Learned estimates of DFT results (not simulated directly).

Formula & Space group & System & Theory & Remark & Result \\
\hline
WAs2Se2 & P63/mmc & - & ML-r²SCAN+rVV10 & - & Young's modulus 70 GPa \\
Ga$_4$RhRu$_2$ & #139 & - & ML-DFT (r2SCAN) & - & imaginary part of the interband dielectric function at 1.5 eV 23 \\
AgNaRb$_2$Br$_4$ & #10 & - & ML-r²SCAN+rVV10 & - & predicted SOC-corrected band gap 3.1 eV \\
Sn$_2$Mn$_2$La & #129 & - & ML-DFT (r2SCAN) & - & N(E$_F$) including spin-orbit coupling 0.44 per eV per atom \\
Pd$_2$RuY$_8$C & #10 & - & ML-DFT (r2SCAN) & - & reflectivity for light of wavelength 650 nm 48 % \\
MoCu$_2$O$_4$ & #2 & Cr-on-Cu substitution (CrCu), in the growth environment that most promotes this defect & ML-r²SCAN with HSE06 band edges & further charges may be stable & defect formation energy ΔH$_D$,q (q = 0, E$_F$ = E$_V$) 2.9 eV \\
Fe$_2$RhTiSr & #119 & - & ML-DFT (r2SCAN) & - & resistivity × MFP along the best axis 17 ×10⁻¹⁶ Ω m² \\
Ga$_6$AuAg & #187 & - & ML-DFT (r2SCAN) & - & elastic stiffness C11 98 GPa \\
InAgSeS & R32 & - & ML-DFT (r2SCAN) & - & ΔE to next CB 2.4 eV \\
Sr2PdPt4Al3 & P-4m2 & - & ML-DFT (r2SCAN) & - & imaginary part of the interband dielectric function at 1.5 eV 22 \\
NiRhSb4 & P4/mmm & - & ML-DFT (r2SCAN) & - & elastic stiffness C33 197 GPa \\
TaRb$_2$OCl$_5$ & #107 & (110) surface plane & ML-DFT (r2SCAN) & - & azimuthally averaged tensile surface stress 0.0 N/m \\